ML estimates

[ML-DFT (r2SCAN)] monoclinic indium tin fluoride InSnF₇ (space group P2₁): electronic contribution to the dielectric constant from r2SCAN = 2.37
[ML-r²SCANh] orthorhombic zinc indium aluminum oxide ZnInAlO₄ (space group Cmcm): optical dielectric constant = 3.54
[ML-hybrid DFT (HSE06)] triclinic scandium niobium sulfide Sc₁₁Nb₃S₂₄ (space group P1): optical dielectric constant = 8.2
[ML-DFT (r2SCAN)] tetragonal Hg1 Li2 O4 Si1 (space group I-42m): optical dielectric constant = 3.73
[ML-DFT (r2SCAN)] triclinic strontium titanium tin sulfide Sr₁₆TiSn₇S₃₂ (space group P1): electronic contribution to the dielectric constant from r2SCAN = 4.95
[ML-hybrid DFT (HSE06)] Cs2SnTe4 (space group Pnma): optical dielectric constant = 7.81
[ML-r²SCAN and r²SCAN+rVV10] triclinic In1 Na1 P20 S4 Se1 (space group P-1): optical dielectric constant = 7.40
[ML-r²SCAN and r²SCAN+rVV10] monoclinic ordered AgAlTe₁.₅Se₀.₅ (space group C2): optical dielectric constant = 7.25
[ML-r²SCAN and HSE06] monoclinic Cr2 Ni1 S7 Sc2 V1 (space group C2/m): optical dielectric constant = 8.9
[ML-r²SCANh] YAsS3 (space group P21/m): optical dielectric constant = 6.78
[ML-hybrid DFT (HSE06)] tetragonal lithium zinc gallium oxide LiZn₂GaO₄ (space group I-42m): optical dielectric constant = 3.41
[ML-DFT (r2SCAN)] trigonal B6 N4 O3 (space group P31m): electronic contribution to the dielectric constant from r2SCAN = 3.19
[ML-DFT (r2SCAN)] Cd3InGa2P3S3 (space group C2/c): electronic contribution to the dielectric constant from r2SCAN = 7.45
[ML-r²SCAN and r²SCAN+rVV10] trigonal ordered CaBi₄Te₅.₂₅Se₁.₇₅ (space group P-3m1): optical dielectric constant = 17.1
[ML-DFT (r2SCAN)] monoclinic As1 B7 Li2 Mg1 O14 (space group P2₁/c): optical dielectric constant = 2.64
[ML-HSE06, on the structure from r²SCAN+rVV10] rhombohedral Na1 Sb1 Se2 (space group R-3m): ion-clamped dielectric constant from the HSE06 hybrid functional = 10.5
[ML-hybrid DFT (HSE06)] triclinic Cl2 S1 Zn1 (space group P1): optical dielectric constant = 3.10
[ML-r²SCAN and HSE06] monoclinic C1 Cr1 Cs2 F2 O5 (space group Cc): optical dielectric constant = 2.41
[ML-r²SCAN and r²SCAN+rVV10] ThGeO4 (space group I41/amd): optical dielectric constant = 3.79
[ML-hybrid DFT (HSE06)] Cs2Ti6O13 (space group C2/m): optical dielectric constant = 4.29
[ML-hybrid DFT (HSE06)] orthorhombic Ag3 As6 Na6 Rb1 Si3 (space group Pmn2₁): optical dielectric constant = 8.3
[ML-hybrid DFT (HSE06)] monoclinic rubidium gadolinium fluoride Rb₃GdF₆ (space group P2₁/c): optical dielectric constant = 1.95
[ML-hybrid DFT (HSE06)] orthorhombic sodium strontium phosphide NaSrP (space group Pnma): optical dielectric constant = 6.38
[ML-hybrid DFT (HSE06)] trigonal O14 Sb1 Si2 Sr3 Y3 (space group P321): optical dielectric constant = 3.15
[ML-HSE06, on the structure from r²SCAN+U+rVV10] orthorhombic copper aluminum oxide CuAl₄O₇ (space group Cmcm): ion-clamped dielectric constant from the HSE06 hybrid functional = 2.93
[ML-r²SCAN and r²SCAN+rVV10] orthorhombic barium tin sulfide BaSn₃S₄ (space group Cmcm): optical dielectric constant = 10.1
[ML-DFT (r2SCAN)] trigonal Br1 Ga1 Lu1 Mo1 O5 (space group P31m): optical dielectric constant = 4.40
[ML-hybrid DFT (HSE06)] trigonal rubidium gold carbide Rb₂AuC₂ (space group P-3m1): optical dielectric constant = 4.23
[ML-hybrid DFT (HSE06)] orthorhombic barium manganese telluride Ba₂MnTe₃ (space group Pnma): optical dielectric constant = 6.11
[ML-DFT (r2SCAN)] cubic Hf1 O1 Po1 (space group P2₁3): electronic contribution to the dielectric constant from r2SCAN = 12.2
[ML-DFT (r2SCAN)] tetragonal ordered BeZn₀.₅Cd₀.₅Si₂Ag₄Se₈ (space group P-4): electronic contribution to the dielectric constant from r2SCAN = 6.94
[ML-hybrid DFT (HSE06)] monoclinic Ba1 Co1 Ge2 O6 (space group C2/c): optical dielectric constant = 3.37